Machine-learning estimates, not calculations

Compound & Theory & Remark & Interfacial work of separation [J/m2] \\
\hline
SrCaSi(100) [Pnma] covered by Ti$_2$O(0001) [P$\bar{3}$m1] & surrogate r²SCAN+rVV10 & this method failed a lab check: work of separation & 1.42 \\
LaZn$_5$(0001) [P6/mmm] covered by V$_3$Sb(110) [Pm$\bar{3}$n] & surrogate r²SCAN+rVV10 & - & 3.78 \\
Li$_2$Te(110) [Fm$\bar{3}$m] covered by LaPt$_2$(110) [Fd$\bar{3}$m] & surrogate r²SCAN+rVV10 & this method failed a lab check: work of separation & 0.98 \\
Sb(0001)–LaAlO$_3$(11$\bar{2}$0) interface & surrogate r²SCAN+rVV10 & this method failed a lab check: a work of adhesion's change between two substrates & 0.38 \\
TbMg(100) [Pm$\bar{3}$m] covered by ScB$_2$(0001) [P6/mmm] & surrogate r²SCAN+rVV10 & - & 3.99 \\
RuSb$_2$(101) [Pnnm] covered by W(100) [Im$\bar{3}$m] & surrogate r²SCAN+rVV10 & this method failed a lab check: work of separation & 3.58 \\
P63/mmc Re(10-11) on R-3m Al4C3(0001) & surrogate r²SCAN+rVV10 & this method failed a lab check: work of separation & 2.51 \\
Cmcm ZrSi(010) on I4/mmm Na2HgO2(001) & surrogate r²SCAN+rVV10 & this method failed a lab check: work of separation & 0.4 \\
LaZn(110) [Pm$\bar{3}$m] covered by W(111) [Im$\bar{3}$m] & surrogate r²SCAN+rVV10 & - & 3.36 \\
Sr$_2$Nb$_5$O$_9$(001) [P4/mmm] covered by TiN(100) [Fm$\bar{3}$m] & surrogate r²SCAN+rVV10 & - & 2.35 \\
ZnCN$_2$(100) [I$\bar{4}$2d] covered by BeAl$_2$O$_4$(100) [Pnma] & surrogate r²SCAN+rVV10 & - & 1.57 \\
ZnIn$_2$Se$_4$(001) [I$\bar{4}$] covered by SrMg(100) [Pm$\bar{3}$m] & surrogate r²SCAN+rVV10 & this method failed a lab check: work of separation & 2.21 \\